Neural-network predictions for materials that may not exist:

When LaHg in Pm-3m is calculated with ML-r2SCAN (remark: without LO-TO splitting), the maximum zone-center phonon frequency (no LO-TO splitting) is 105 1/cm.
We ran ML-r2SCAN on tetragonal BaFeAuP in P4/nmm, #129 and found that its ωp is 2.34 eV.